Surrogate-model predictions

{"compound": "film of Fm3̄m Co₂FeAl (100) on C2/m CoGe (001)", "method": "estimated r2SCAN+rVV10", "work of separation [J/m²]": 4.01}
{"compound": "film of I4/mcm Ba₃TiS₅ (001) on Fd3̄m MgAl₂O₄ (100)", "method": "estimated r2SCAN+rVV10", "work of separation [J/m²]": 1.94}
{"compound": "film of Fm3̄m RbH (100) on P4₂/mnm GeO₂ (110)", "method": "estimated r2SCAN+rVV10", "work of separation [J/m²]": 0.63}
{"compound": "film of Fm3̄m HfB₁₂ (110) on P6/mmm FeSn (101̄0)", "method": "estimated r2SCAN+rVV10", "work of separation [J/m²]": 2.62}
{"compound": "film of Fm3̄m TiC (100) on Fm3̄m Xe (111)", "method": "estimated r2SCAN+rVV10", "remark": "this method failed a lab check: work of separation", "work of separation [J/m²]": 0.18}
{"compound": "Cu (001)–calcium hexaboride-type LaB₆ (111) interface", "method": "estimated r2SCAN+rVV10", "remark": "this method has passed no lab check, and failed one on pairs that react", "work of separation [J/m²]": 2.15}
{"compound": "P213 CoSi(100) on P-3m1 Ag2F(01-11)", "method": "estimated r2SCAN+rVV10", "work of separation [J/m²]": 1.96}
{"compound": "Fm-3m LaSb(100) on P4/nmm LaOCl(001)", "method": "estimated r2SCAN+rVV10", "remark": "this method failed a lab check: work of separation", "work of separation [J/m²]": 0.29}
{"compound": "I4/mcm Ta2B(001) on Pnma ZrGe(110)", "method": "estimated r2SCAN+rVV10", "work of separation [J/m²]": 3.22}
{"compound": "I4/mcm Ta5Ge3(110) on Fm-3m ZrO2(110)", "method": "estimated r2SCAN+rVV10", "remark": "this method failed a lab check: work of separation", "work of separation [J/m²]": 2.73}
{"compound": "Pd (111)–rock salt-type SrO (110) interface", "method": "estimated r2SCAN+rVV10", "remark": "this method failed a lab check: a work of adhesion's change between two substrates", "work of separation [J/m²]": 1.57}
{"compound": "6H SiC(10-10) on Pnma YCuS2(100)", "method": "estimated r2SCAN+rVV10", "work of separation [J/m²]": 1.52}
{"compound": "film of Pm3̄m ZrRu (100) on P4₂/mnm CrO₂ (100)", "method": "estimated r2SCAN+rVV10", "work of separation [J/m²]": 4.41}
{"compound": "CuAu (101)–monoclinic tungsten trioxide-type WO₃ (1̄01) interface", "method": "estimated r2SCAN+rVV10", "remark": "this method failed a lab check: a work of adhesion's change between two substrates", "work of separation [J/m²]": 0.57}
{"compound": "CoAl (110)–anti-anatase-type Mo₂N (101) interface", "method": "estimated r2SCAN+rVV10", "remark": "this method has passed no lab check, and failed one on pairs that react", "work of separation [J/m²]": 3.48}
{"compound": "film of Fd3̄m CoCr₂O₄ (110) on I4̄2d CdSnP₂ (110)", "method": "estimated r2SCAN+rVV10", "work of separation [J/m²]": 1.18}